Surrogate-model predictions

When Ti(0001) on a BaTiF6(10-10) substrate is calculated with surrogate r2SCAN+rVV10 (remark: this method failed a lab check: work of separation), the work of separation W_sep is 1.15 J m-2.